Machine-learning estimates, not calculations

HfO2 (space group Pca2_1, No. 29), boron–titanium complex (B_{Hf}–Ti_{Hf})
functional: ML-HSE06
binding energy E_b for B_{Hf}^2+ + Ti_{Hf}^+ -> (B_{Hf}-Ti_{Hf})^3+ (positive if bound): 0.41 eV